Formula & Symmetry & System & Method & Remark & Result \\
\hline
Co(10-10)/TiS₃ monolayer junction & - & - & ML-r²SCAN+rVV10 & - & unrelaxed separation energy per unit area 3.09 J/m² \\
ZnO/Mg0.25Cd0.125Zn0.625O on Cd0.25Zn0.75O(0001) & - & - & ML-HSE06 + spin-orbit coupling & this method failed a lab check & barrier height for holes going from ZnO to Mg₀.₂₅Cd₀.₁₂₅Zn₀.₆₂₅O 0.18 eV \\
Nb₂CrRh₉ & P4/mmm & (101) slab & ML-r2SCAN meta-GGA & - & E_vac − E_F 4.37 eV \\
Pd₈Al₂Sb & C2/m & (201) slab & ML-r2SCAN meta-GGA & - & surface energy γ 1.42 J/m² \\
VAu₂/CdSe(0001) contact & - & - & ML-r2SCAN meta-GGA & - & interface energy 0.56 J/m² \\
HgSiSb₂ & I-42d & - & ML-r2SCAN meta-GGA & - & estimated energy gap 0.00 eV \\
Ni₁₃Rh₂O₁₆ & R-3m & - & ML-r²SCAN+U & - & high-frequency dielectric constant 5.72 \\
MgWO₄(−111) with a Bi(0001) overlayer & - & - & ML-r²SCAN+rVV10 with HSE06 band edges & - & Schottky barrier Φ_n 0.57 eV \\
La₈AuTa₇O₃₂ & P1 & - & ML-r2SCAN meta-GGA & - & electron effective mass m* 4.8 m0 \\
germanium in tungsten at 500 K & - & - & ML-r2SCAN meta-GGA & - & free energy of solute segregation to grain boundaries -1.52 eV \\
NaZr₃N₃H & Pm-3m & - & ML-r2SCAN meta-GGA & - & E_form -1.34 eV per atom \\
GdIn & Pm-3m & (110) surface & ML-DFT (PBEsol) & - & E_vac − E_F 3.57 eV \\
MgGaZrN₃ & R3m & - & ML-r2SCAN meta-GGA & - & static dielectric constant 21.8 \\
YAuGe & Cmcm & - & ML-r2SCAN meta-GGA & - & electrical resistivity at 300 K 42.0 micro-ohm cm \\
Zn4Ta2O9 & P-3c1 & Li on Zn's site & an ML model of the study of a defect (r²SCAN, against HSE06's band edges) & further charges may be stable & mid-gap defect formation energy in the most favourable chemical-potential limit -0.08 eV \\
ScPd₃/Si(110) contact, with interfacial Sb & - & - & ML-r²SCAN with HSE06 band edges & this method failed a lab check & Schottky barrier Φ_n 0.43 eV \\